Estimates only: a machine-learned model predicted what each named method would give, and no value below is a calculation or measurement. Some random noise has been added.

With ML-HSE, the pair binding energy (neutral pair from neutral constituents, isolated defects minus complex) for the Al-Ta pair (Al$_{\mathrm{i}}$–Ta$_{\mathrm{i}}$) in zinc-blende SiGe (long-range-ordered alloy) is 1.05 eV.
Turning to a calcium–tungsten defect pair (Ca_Ge–W_i) in zinc-blende SiGe (an ordered alloy), the ML-HSE E_bind for neutral pair from neutral constituents (isolated defects minus complex) amounts to 2.0 eV.
Note on Ge on the Si sublattice at the Si(110) face beneath a layer of Pt2Si (remark: an idealized interface): interface segregation energy (lowest-energy interface site minus semiconductor bulk site) with ML-r²SCAN is about 0.33 eV.
System: substitutional As placed at the Er5Si3-on-Si(001) interface (remark: an idealized interface); functional: ML-r²SCAN; segregation energy (energy change on moving the dopant from inside the semiconductor to its most stable interface site): about -1.5 eV.
In this work, the pair binding energy (neutral defects, isolated defects minus complex) for a zinc–phosphorus defect pair (Zn_Mo–P_S) in 2H-MoS₂ (P6₃/mmc) at the ML-HSE level is about 0.2 eV.
The ML-r2SCAN+rVV10 number for the relaxed interfacial work of separation of Co(0001) bonded to wolframite-type MgWO4(010) with S at 5.8 atoms per nm² in between (remark: this method failed a lab check: a work of adhesion's change between two substrates) is 0.5 J m⁻².
Density functional theory with ML-HSE puts the pair binding energy for neutral pair from neutral constituents (positive if bound) for the aluminum-titanium pair (Alᵢ–Ti_C) in cubic diamond (C) at 3.4 eV.
Modelling the Br_Ge-B_Ge associate in zinc-blende Si0.5Ge0.5 (F-43m, atomically ordered alloy) with ML-HSE, one finds that the binding energy Eb for neutral defects (energy cost of separating the pair) is about 1.67 eV.
[ML-HSE] The binding energy (positive if they attract) (between neutral defects) for a defect pair of iron incorporated on the hafnium sublattice and an oxygen vacancy defect in zircon-type HfSiO4 is about 4.73 eV.
